{"compound": "gallium zirconium protactinium oxide (GaZrPaO6)", "space_group": "P42nm", "method": "ML-r2SCAN meta-GGA", "vibrational free energy (298 K) [meV/atom]": 34}
{"compound": "GeB4S7", "space_group": "P-3", "method": "ML-r2SCAN meta-GGA", "hole polaron binding [meV]": 45}
{"compound": "Mn4Nb2Ni4PdV", "space_group": "F-43m", "method": "ML-r2SCAN meta-GGA", "cohesive energy [eV/atom]": 4.6}
{"compound": "Mg5Si2Sb", "space_group": "Immm", "method": "ML-r2SCAN meta-GGA", "bulk over shear modulus": 2.1}
{"compound": "AgLaOSrTe2", "space_group": "Cmcm", "system": "calculated at 300 K", "method": "ML-r²SCAN+rVV10", "median lifetime (heat carriers) [ps]": 11}
{"compound": "LiCaUF8", "space_group": "I-4", "method": "ML-r²SCAN+U shifted to the HSE06 gap", "onset of direct absorption at 10 per μm [eV]": 5.7}
{"compound": "LaPtBi11", "space_group": "C2/m", "method": "ML-r2SCAN meta-GGA", "formation energy with spin-orbit coupling [eV/atom]": -0.1}
{"compound": "Dy2SiO4Te", "space_group": "Pbcm", "method": "ML-r²SCAN shifted to the HSE06 gap", "refractive index at 589 nm (along c)": 2.4}